Crystal & Space group & System & Theory & Remark & Result \\
\hline
Cu3SnTe4 & I-42m & (101) surface & ML-r²SCAN & - & work function 5.04 eV \\
FeB$_{4}$/InGaAs$_{2}$(001) interface & - & - & ML-r²SCAN & - & interface energy 1.87 J/m² \\
Ca$_{3}$PC$_{3}$ & Cmcm, no. 63 & - & ML-DD-RSH-CAM & - & estimated band gap 1.29 eV \\
Na$_{4}$YPu$_{3}$S$_{8}$ & I4cm, no. 108 & - & ML-r2SCAN+rVV10 & - & mean electron effective mass 13.3 electron masses \\
Al$_{2}$Te$_{5}$ & C2/m, no. 12 & - & ML-r2SCANh & - & formation energy -0.41 eV per atom \\
crystalline Rh$_{3}$Hf on an amorphous ZrO$_{2}$ substrate & - & - & ML-r²SCAN & a learned potential made the glass & unrelaxed work of separation 3.09 J/m² \\
melt-quenched amorphous Se$_{0.76}$Te$_{0.18}$In$_{0.06}$ & - & - & ML-r2SCAN with HSE06's shift & a learned potential made the glass; this method failed a lab check & estimated Tauc gap 1.00 eV \\
Gd$_{2}$Ca$_{2}$O$_{7}$ & Fd$\bar{3}$m, no. 227 & - & ML-HSE06, on the structure from r2SCAN & - & electronic permittivity in HSE06 3.72 \\
MgTi$_{2}$O$_{5}$(001) [Cmcm] with a ZnTe(100) [F$\bar{4}$3m] overlayer & - & - & ML-r2SCAN+rVV10 with HSE06 band edges & - & valence offset (film less substrate) 3.02 eV \\
NbAgSe2 & Cmmm, no. 65 & - & ML-r2SCAN+rVV10 & - & estimated band gap 0.00 eV \\
amorphous Ta66Si27B7 at 2.548 g/cm³ & - & - & ML-r2SCAN+rVV10 & a learned potential made the glass & formation energy -0.05 eV/atom \\
Sr2Al2O5 & Ima2 & interstitial Sr, in the growth that favours it most & ML-r2SCAN with HSE06 band edges & further charges may be stable & formation energy with Fermi level in mid gap 2.75 eV \\
ScZrBi$_{2}$ & R$\bar{3}$m, no. 166 & - & ML-r²SCAN & - & plasma frequency 3.79 eV \\
Na$_{4}$Mg$_{7}$Au$_{7}$ & P$\bar{3}$m1, no. 164 & - & ML-r²SCAN & - & resistivity at 300 K 15.6 μΩ cm \\
Ti$_{3}$Rh$_{5}$/AlP(110) interface & - & - & ML-r2SCAN with HSE06 band edges & this method failed a lab check & electron barrier 0.74 eV \\
(110)-oriented Ba$_{3}$ZnNb$_{32}$O$_{56}$ surface & P1, no. 1 & from the bulk band edges & ML-r²SCAN & - & ionization potential 3.98 eV \\